## RbLaTe4 (P4/nbm)
ML-r2SCAN+rVV10 results
vibrational free energy F_vib at T = 1000 K: -557 meV per atom

## AgRh(SbO4)2 (P-1)
ML-r²SCAN results
vibrational free energy F_vib at T = 1000 K: -206 meV per atom

## PoTeSe4 (Amm2)
ML-r2SCAN+rVV10 results
vibrational free energy F_vib at T = 1000 K: -517 meV per atom

## barium tetrafluoroborate (Ba(BF4)2) (C2/m)
ML-r²SCAN results
vibrational free energy F_vib at T = 1000 K: -226 meV per atom

## BaRuTeO6 (P312)
ML-r2SCAN+U results
vibrational free energy F_vib at T = 1000 K: -231 meV per atom

## CaMgGe (calcium magnesium germanide) (P4bm)
ML-r²SCAN results
vibrational free energy F_vib at T = 1000 K: -380 meV per atom

## Mn2AlCr3O8 (R-3m)
ML-r²SCAN results
vibrational free energy F_vib at T = 1000 K: -162 meV per atom

## KHgBr3 (potassium mercury bromide) (Pnma)
ML-r2SCAN+rVV10 results
vibrational free energy F_vib at T = 1000 K: -587 meV per atom